{"formula": "In solute in Ir at 700 K", "xc": "ML-DFT (r2SCAN)", "free energy of segregation to grain boundaries [eV]": -0.79}
{"formula": "Ga in Au at 850 K", "xc": "ML-DFT (r2SCAN)", "free energy of segregation to grain boundaries [eV]": -0.29}
{"formula": "nitrogen in hexagonal close-packed cobalt at 600 K", "xc": "ML-DFT (r2SCAN)", "free energy of segregation to grain boundaries [eV]": -0.52}
{"formula": "Ba solute in W at 650 K", "xc": "ML-DFT (r2SCAN)", "free energy of segregation to grain boundaries [eV]": -3.08}
{"formula": "Mg solute in Cu at 650 K", "xc": "ML-DFT (r2SCAN)", "free energy of segregation to grain boundaries [eV]": -0.46}
{"formula": "Sr in Pd at 700 K", "xc": "ML-DFT (r2SCAN)", "free energy of segregation to grain boundaries [eV]": -1.03}
{"formula": "La solute in Ti at 450 K", "xc": "ML-DFT (r2SCAN)", "free energy of segregation to grain boundaries [eV]": -0.47}
{"formula": "Ba in Ag at 850 K", "xc": "ML-DFT (r2SCAN)", "free energy of segregation to grain boundaries [eV]": -1.30}
{"formula": "germanium in hexagonal close-packed cobalt at 500 K", "xc": "ML-DFT (r2SCAN)", "free energy of segregation to grain boundaries [eV]": -0.29}
{"formula": "Co in hcp Co at 700 K", "xc": "ML-DFT (r2SCAN)", "free energy of segregation to grain boundaries [eV]": -0.10}
{"formula": "K solute in Mo at 450 K", "xc": "ML-DFT (r2SCAN)", "free energy of segregation to grain boundaries [eV]": -2.31}
{"formula": "Zr in Co at 900 K", "xc": "ML-DFT (r2SCAN)", "free energy of segregation to grain boundaries [eV]": -0.97}
{"formula": "Sc solute in Ir at 600 K", "xc": "ML-DFT (r2SCAN)", "free energy of segregation to grain boundaries [eV]": -0.61}
{"formula": "Te solute in Al at 750 K", "xc": "ML-DFT (r2SCAN)", "free energy of segregation to grain boundaries [eV]": -1.07}
{"formula": "Sn solute in Ti at 550 K", "xc": "ML-DFT (r2SCAN)", "free energy of segregation to grain boundaries [eV]": -0.23}
{"formula": "Al in Mo at 600 K", "xc": "ML-DFT (r2SCAN)", "free energy of segregation to grain boundaries [eV]": -0.24}
{"formula": "Na solute in Ag at 400 K", "xc": "ML-DFT (r2SCAN)", "free energy of segregation to grain boundaries [eV]": -0.30}
{"formula": "Ni solute in Ti at 800 K", "xc": "ML-DFT (r2SCAN)", "free energy of segregation to grain boundaries [eV]": -0.63}
{"formula": "B in Mo at 700 K", "xc": "ML-DFT (r2SCAN)", "free energy of segregation to grain boundaries [eV]": -2.93}
{"formula": "Au solute in Al at 850 K", "xc": "ML-DFT (r2SCAN)", "free energy of segregation to grain boundaries [eV]": -0.43}
{"formula": "Sb solute in Ag at 750 K", "xc": "ML-DFT (r2SCAN)", "free energy of segregation to grain boundaries [eV]": -0.15}
{"formula": "Y solute in Mo at 800 K", "xc": "ML-DFT (r2SCAN)", "free energy of segregation to grain boundaries [eV]": -1.41}
{"formula": "Tl solute in Rh at 600 K", "xc": "ML-DFT (r2SCAN)", "free energy of segregation to grain boundaries [eV]": -0.81}
{"formula": "Au solute in Pt at 700 K", "xc": "ML-DFT (r2SCAN)", "free energy of segregation to grain boundaries [eV]": -0.15}
{"formula": "Sr solute in Ir at 550 K", "xc": "ML-DFT (r2SCAN)", "free energy of segregation to grain boundaries [eV]": -2.29}
{"formula": "Sb solute in Ag at 700 K", "xc": "ML-DFT (r2SCAN)", "free energy of segregation to grain boundaries [eV]": -0.16}
{"formula": "Ca solute in Ni at 600 K", "xc": "ML-DFT (r2SCAN)", "free energy of segregation to grain boundaries [eV]": -1.62}
{"formula": "Au solute in Ta at 700 K", "xc": "ML-DFT (r2SCAN)", "free energy of segregation to grain boundaries [eV]": -0.53}
{"formula": "I in Ru at 700 K", "xc": "ML-DFT (r2SCAN)", "free energy of segregation to grain boundaries [eV]": -1.42}
{"formula": "C in W at 800 K", "xc": "ML-DFT (r2SCAN)", "free energy of segregation to grain boundaries [eV]": -2.80}
{"formula": "carbon in hexagonal close-packed cobalt at 450 K", "xc": "ML-DFT (r2SCAN)", "free energy of segregation to grain boundaries [eV]": -0.57}
{"formula": "Au solute in Cu at 800 K", "xc": "ML-DFT (r2SCAN)", "free energy of segregation to grain boundaries [eV]": -0.32}